Crystal & Space group & Functional & Θ$_D$ from the first moment of the phonon DOS [K] \\
\hline
Ba2YGeTe5 & Pm & ML-r2SCAN+rVV10 & 187 \\